Wherever a method is named below, the value is a machine-learned estimate of what it would give, not a calculation or measurement. Some random noise has been added.

Our ML-estimated r2SCAN+rVV10 estimate of the relaxed adhesion energy (work per area to split the interface, minimized over which surface keeps the impurity) for the Cu(111)/CrB-type VB(101) stack with 13.3 atoms of Cl per square nanometre between the layers (remark: this method has passed no lab check, and failed one on pairs that react) is about 1.86 J/m2.
The ML-estimated r2SCAN+rVV10 number for the relaxed separation work of V(110)/LaInO3(100) (orthorhombic perovskite structure) with H at 0.81 monolayer coverage between film and substrate (remark: this method failed a lab check: a work of adhesion's change between two substrates) is 1.7 J/m².
What does ML-estimated r2SCAN+rVV10 give for the relaxed work of separation (impurity left on the energetically preferred surface) of Ta-ended Ta2AlC(0001) (211 MAX structure) coated with TiN(001), with C at an areal density of 3.1 nm^-2 at the boundary (remark: this method has passed no lab check, and failed one on pairs that react)? 2.34 J/m².
The impurity-modified work of separation that ML-estimated r2SCAN+rVV10 assigns to Pt(001)/rock salt-type MgO(110) with 4.7 atoms/nm² of H between film and substrate (remark: this method failed a lab check: a work of adhesion's change between two substrates) is about 1.80 J/m2.
The entry for Hf-ended SrHfO3(101) (orthorhombic perovskite structure) coated with W(110), with 3.0 S atoms per square nanometre at the boundary (remark: not checked against measurements) records the ML-estimated r2SCAN relaxed work of adhesion as 0.32 J/m2.
Using ML-estimated r2SCAN+rVV10, we find that the film-substrate work of separation (including relaxation, with the impurity remaining on the surface where it is more stable) for the Sn(100)/B-ended ZrB2(0001) (aluminium diboride structure) interface with 3/4 ML of O (remark: this method has passed no lab check, and failed one on pairs that react) is 1.10 J/m2.
Density functional theory with ML-estimated r2SCAN+rVV10 puts the relaxed work of adhesion for an overlayer of In(101) on ScPO4(100) (zircon structure) with S at 0.62 monolayer coverage at the buried interface (remark: this method failed a lab check: a work of adhesion's change between two substrates) at 0.71 J/m2.
In the ML-estimated r2SCAN description of Mo(110) on NbB(010) (CrB structure) with F at 10.8 atoms per nm² between them (remark: not checked against measurements), the relaxed separation work is 0.7 J/m².
Based on ML-estimated r2SCAN, the relaxed work of adhesion for Sr-ended cubic perovskite-type SrVO3(001) coated with Pb(111), with B at a coverage of 1.67 ML at the boundary (remark: not checked against measurements) is estimated at 0.6 J/m².
As for Y(0001) on Ta2C(01-11) (anti-CdI2 structure) with Zr at 0.83 monolayer coverage between them (remark: this method has passed no lab check, and failed one on pairs that react), the relaxed separation energy per unit area with ML-estimated r2SCAN+rVV10 comes out at 2.6 J/m2.
For a system consisting of NiSi2(110) (fluorite structure) covered first with P impurities at 2.4e14 cm⁻² and then with TiN(001) (remark: not checked against measurements), the ML-estimated r2SCAN work of adhesion (energy per area to part the interface into relaxed surfaces, leaving the impurity where the energy is lower) is 0.3 J/m2.
